Approximate values from a learned model for possibly hypothetical materials.

Compound; Space group; Functional; B0 [GPa]
C2WZn; R-3m, no. 166; ML-DFT (r2SCAN); 241
InPd2Sr2; C2/c, no. 15; ML-DFT (r2SCAN); 54
Pd(BCl4)Cl; P4/n; ML-DFT (r2SCAN); 9
Fe4SiO8; Pbca; ML-DFT (r2SCAN); 156
Be2K4MgP16Sr; R-3, no. 148; ML-DFT (r2SCAN); 28
Bi2Ge4Se7; P-3, no. 147; ML-r2SCAN+rVV10; 30
H6Na2Pd; Fm-3m, no. 225; ML-DFT (r2SCAN); 26
GeMgZn4; Cmcm, no. 63; ML-DFT (r2SCAN); 69